Formula, Symmetry, Functional, Result
Ca₃CoTeC₂, "Pm3̄m, cubic", ML-r2SCAN, predicted VBM–CBM gap 0.0 eV
(001) ordered In₀.₅Ga₀.₅As surface, "I4̄2d, tetragonal", ML-r2SCAN, surface energy 0.8 J/m^2